Estimates for ideal, clean interfaces

crystal & functional & remark & work of separation (WoS) [J/m2] \\
\hline
hexagonal WN(10-10)/cubic CaF2(111) junction & estimated r²SCAN+rVV10 & this method failed a lab check: work of separation & 0.4 \\